Calculated results with some random noise added

polar orthorhombic HfO2, substitutional Zr on the Hf sublattice beside Ti on the Hf site by approximate HSE06 -> defect-pair binding energy for Ti_Hf(-2) + Zr_Hf(0) → Ti_Hf–Zr_Hf(-2) -0.13 eV